Surrogate-model predictions for materials that may not exist

We ran ML-r²SCAN on a learned potential's paths on migration of the Au interstitial in hexagonal SnAl$_2$Au$_2$ (P6$_3$/mmc) (path: the easiest) and found that its migration barrier is 0.7 eV.

When Co migration by the interstitial mechanism in Co4Al3Ge (Pmmm) (path: the easiest) is calculated with ML-r²SCAN on a learned potential's paths, the migration barrier is 0.2 eV.

When migration of the Nb interstitial in monoclinic NbNaS$_6$ (Cc) (ion charge: 2, path: the easiest) is calculated with ML-r²SCAN on a learned potential's paths, the migration barrier is 0.9 eV.

We ran ML-r²SCAN+U on a learned potential's paths on O migration by the vacancy mechanism in Rb9Au3O2 (P-3m1) (path: the easiest) and found that its migration barrier is 1.4 eV.

When W migration by the vacancy mechanism in Mn3NiW (Pm-3m) (path: the easiest) is calculated with ML-r²SCAN on a learned potential's paths, the migration barrier is 2.0 eV.

When Sb diffusion via vacancies in tetragonal BeSbAs (P4$_1$2$_1$2) (ion charge: 2, path: the easiest) is calculated with ML-HSE06 on a learned potential's paths, the migration barrier is 1.1 eV.

We ran ML-HSE06 on a learned potential's paths on Cs diffusion via vacancies in cubic Cs$_3$AsN (Pm-3m) (ion charge: 2, path: the easiest) and found that its migration barrier is 0.3 eV.

When O diffusion via vacancies in trigonal BeRu$_{35}$O$_2$ (P3m1) (path: the easiest) is calculated with ML-r²SCAN on a learned potential's paths, the migration barrier is 3.0 eV.